None of the values below was calculated or measured; each is a machine-learned estimate of what the named method would yield. Some random noise has been added.

The energy of segregation (dopant at the optimal interface site minus dopant in the semiconductor) obtained with ML-predicted DFT (r2SCAN) for Nb at an interstitial site in the interfacial region of amorphous Ta0.7Ga0.3O2.2/Si (100) (remark: an idealized interface; a learned potential made the glass) is -0.2 eV.
The ML-predicted DFT (r2SCAN) functional places the dopant segregation energy for one Ti atom in an interstitial position at the interface that Si (110) forms with VSi2 (CrSi2 type) (remark: an idealized interface) at about -2.68 eV.
System: an extra W atom between lattice sites at the buried interface of TiN-covered Si (111) (remark: an idealized interface); functional: ML-predicted DFT (r2SCAN); segregation energy (dopant energy at the best interface site minus that inside the semiconductor): -2.2 eV.
Evaluating the segregation energy (final minus initial energy as the dopant leaves the semiconductor interior for the best interface site) for an extra N atom between lattice sites at the junction of amorphous Zr0.9Y0.1O1.95 and Si (100) (remark: an idealized interface; a learned potential made the glass) with ML-predicted DFT (r2SCAN) gives -1.52 eV.
We report the ML-predicted DFT (r2SCAN) bulk-to-interface transfer energy (dopant energy at the best interface site minus that in the semiconductor) for the Cr interstitial placed at the YGa6-on-Si (100) interface (remark: an idealized interface) as -1.0 eV.
The short answer is that the ML-predicted DFT (r2SCAN) segregation energy (minimum dopant energy over interface sites minus its energy within the semiconductor) for Bi at a site normally held by Si where Pt2Si meets Si (111) (remark: an idealized interface) is -1.11 eV.
Estimated best-site segregation energy for a single Al interstitial at the interface between CaGe and Ge (100) (remark: an idealized interface) (ML-predicted DFT (r2SCAN)): -1.36 eV.
The ML-predicted DFT (r2SCAN) prediction for the dopant segregation energy (positive if the dopant prefers the semiconductor interior to every interface site) of the NiSb (NiAs type)/Si (100) interface with a single Ru interstitial (remark: an idealized interface) is -2.80 eV.
The ML-predicted DFT (r2SCAN) functional places the interface segregation energy for one Nb atom in an interstitial position in the interfacial region of Ru2Si (Co2Si type)/SiGe (110) (remark: an idealized interface) at -1.56 eV.
The value we adopt for the ML-predicted DFT (r2SCAN) interfacial dopant segregation energy of an interstitial Pd atom at the buried interface of V3Ir-covered Si (100) (remark: an idealized interface) is -2.1 eV.
ML-predicted DFT (r2SCAN) interface segregation energy (referenced to the dopant inside the semiconductor, negative if the best interface site attracts it) for NiSi (MnP type) on Ge (111) with an extra Ru atom between lattice sites at the interface (remark: an idealized interface): -1.84 eV.
The ML-predicted DFT (r2SCAN) data give the dopant segregation energy (positive if the dopant prefers the semiconductor interior to every interface site) for the Ir2Si/Ge (100) interface with a substitutional C atom (remark: an idealized interface) as -0.37 eV.
The ML-predicted DFT (r2SCAN) data give the segregation energy (energy change on moving the dopant from inside the semiconductor to its most stable interface site) for the Yb (fcc)/SiGe (100) heterointerface hosting substitutional Sb (remark: an idealized interface) as about -1.9 eV.
With ML-predicted DFT (r2SCAN), the segregation energy (final minus initial energy as the dopant leaves the semiconductor interior for the best interface site) for an extra Co atom between lattice sites in the interfacial region of PdCu3 (relaxed from COD 5910109)/SiGe (110) (remark: an idealized interface) is -1.4 eV.
ML-predicted DFT (r2SCAN) predicts the segregation energy per dopant atom for one H atom in an interstitial position at the SiGe (110) face beneath a layer of VGe2 (remark: an idealized interface) to be -1.3 eV.
Result for a single Bi atom replacing Ge sitting between the TiSi2 film and the Ge (111) surface (remark: an idealized interface), ML-predicted DFT (r2SCAN) level, interfacial segregation energy (energy at the preferred interface site, taking the semiconductor interior as zero): -1.7 eV.
For a system consisting of an interstitial Cr atom at the junction of V5Si3 and SiGe (100) (remark: an idealized interface), the ML-predicted DFT (r2SCAN) energy of segregation (dopant at the optimal interface site minus dopant in the semiconductor) is -3.2 eV.
[ML-predicted DFT (r2SCAN)] The segregation energy per dopant atom for a single Zn atom replacing Si at the interface that Si (100) forms with amorphous Ta0.6Si0.4O2.3 (remark: an idealized interface; a learned potential made the glass) is 0.14 eV.
